Machine-learning estimates, not calculations

[surrogate r2SCAN+rVV10] Ccce AuSn4(010) on I4/mcm Co2B(101): work of separation = 2.75 J/m²
[surrogate r2SCAN+rVV10] Ia-3d Gd3Ga5O12(110) deposited on Pa-3 ZnSe2(110): work of separation = 1.2 J/m²
[surrogate r2SCAN+rVV10] Pm-3m NiAl(111) deposited on Fm-3m Cu(100): work of separation = 3.33 J/m²
[surrogate r2SCAN+rVV10] I4/mmm Pt2Si(101) on P-3m1 Zr5Te6(10-10): work of separation = 1.88 J/m²